Output of a DFT surrogate for known or invented materials (not calculations):

* LaFe$_2$Al$_3$ (space group P6/mmm), (11$\bar{2}$0)-oriented surface: ML-r2SCAN surface formation energy 1.43 J/m²